Estimated by a model fitted to DFT

surrogate r2SCAN+rVV10 run on RbDyS2 (11-20) (R-3m) on top of RbF (100) (Fm-3m) finished: work of separation = 0.49 J/m²